{"formula": "cubic Bi1 Mg1 Pd1", "sg": "#216", "case": "bismuth–magnesium anti-site defect pair, charge: 0", "xc": "ML-r²SCAN", "formation energy of a close antisite pair [eV]": 1.59}
{"formula": "a-La₂O₃–Bi₂O₃–Ta₂O₅–GeO₂ (47.7 mol% La₂O₃, 16.2 mol% Bi₂O₃, 16.2 mol% Ta₂O₅, 19.8 mol% GeO₂)", "xc": "ML-r2SCAN+rVV10", "remark": "a learned potential made the glass", "formation energy E_f [eV per atom]": -3.03}
{"formula": "1L PtSe₂/Pd(100) interface", "xc": "ML-r2SCAN+rVV10 with HSE06 band edges", "remark": "this method failed a lab check", "n-type barrier height [eV]": 1.12}
{"formula": "(112̄0) rhombohedral Co3 Nb4 surface", "sg": "#148", "xc": "an ML model of the study of adsorption in HSE06 (starting from r2SCAN's structures)", "energy of adsorption of OH from the Heyd–Scuseria–Ernzerhof (HSE06) functional [eV]": -1.94}
{"formula": "interface of MgSSe (56.25% Se) with Al₀.₁₂₅Ga₀.₈₇₅As₀.₁₈₇₅Sb₀.₈₁₂₅ (substrate: InAs(001))", "xc": "ML-HSE06 + SOC", "remark": "this method failed a lab check", "VBO (MgS₀.₄₃₇₅Se₀.₅₆₂₅ − Al₀.₁₂₅Ga₀.₈₇₅As₀.₁₈₇₅Sb₀.₈₁₂₅) [eV]": -2.24}
{"formula": "amorphous Sb35Ag59S6", "xc": "ML-r2SCAN with HSE06's shift", "remark": "a learned potential made the glass; this method failed a lab check", "estimated Tauc band gap [eV]": 0.89}
{"formula": "(101̄0) trigonal F6 Li2 Nb1 surface", "sg": "#162", "case": "from the bulk band edges", "xc": "ML-r²SCAN", "ionisation energy [eV]": 3.64}
{"formula": "(0001) trigonal Al8 Ga3 Mg3 Si8 surface", "sg": "#143", "xc": "ML-GGA-PBEsol", "surface energy γ [J/m^2]": 0.69}
{"formula": "orthorhombic Co1 S3 V1", "sg": "#40", "xc": "ML-r2SCAN+rVV10", "ΔE_f [eV per atom]": -0.77}
{"formula": "a-SiO₂-La₂O₃ (molar ratio 94.7:5.3)", "xc": "ML-r2SCAN+rVV10", "remark": "a learned potential made the glass", "formation energy E_f [eV per atom]": -3.05}
{"formula": "rhombohedral O8 S2 Tl1 V1", "sg": "#148", "xc": "ML-r2SCAN+U", "estimated E_g [eV]": 1.62}
{"formula": "tetragonal Mn3 Ni4", "sg": "#139", "xc": "ML-r²SCAN", "estimated E_g [eV]": 0.00}
{"formula": "hexagonal Cu1 La3 Se7 Si1", "sg": "#173", "case": "B substituting for Si", "xc": "ML-HSE", "remark": "further charges may be stable", "acceptor ionization energy (0/1−) [eV]": 0.16}
{"formula": "BaZrO₃(100) with a CuBr(100) overlayer", "xc": "ML-r2SCAN+rVV10 with HSE06 band edges", "VBO (CuBr − BaZrO₃) [eV]": 1.54}
{"formula": "V₂MoO₈(100) with a ScNbO₄(010) overlayer", "xc": "ML-r2SCAN+rVV10", "remark": "this method failed a lab check", "work of separation [J/m^2]": 1.44}
{"formula": "amorphous Si45La31Sc24 oxynitride with 21% N", "xc": "ML-HSE", "remark": "a learned potential made the glass", "estimated bandgap with tail states [eV]": 4.39}